CaTi4N6 (Cmcm) / ML-DFT-r2SCAN (remark: without LO-TO splitting) / maximum zone-center phonon frequency (no LO-TO splitting) 820 cm⁻¹
MgNiO2 (R-3m) / ML-DFT-r2SCAN (remark: without LO-TO splitting) / maximum zone-center phonon frequency (no LO-TO splitting) 557 cm⁻¹
BaCaPdO3 (C2/m) / ML-DFT-r2SCAN (remark: without LO-TO splitting) / maximum zone-center phonon frequency (no LO-TO splitting) 612 cm⁻¹
Sr2Ca4N3Cl3 (Fmmm) / ML-r2SCANh (remark: without LO-TO splitting) / maximum zone-center phonon frequency (no LO-TO splitting) 511 cm⁻¹
LaTi5Cd2AgO5 (I-42m) / ML-DFT-r2SCAN (remark: without LO-TO splitting) / maximum zone-center phonon frequency (no LO-TO splitting) 585 cm⁻¹
NaInZr2O6 (P2/m) / ML-DFT-r2SCAN (remark: without LO-TO splitting) / maximum zone-center phonon frequency (no LO-TO splitting) 732 cm⁻¹
SrZnS2 (Pnma) / ML-r2SCAN+rVV10 (remark: without LO-TO splitting) / maximum zone-center phonon frequency (no LO-TO splitting) 379 cm⁻¹
PoTeW2SeI4 (Pnnn) / ML-PBEsol+U (remark: without LO-TO splitting) / maximum zone-center phonon frequency (no LO-TO splitting) 247 cm⁻¹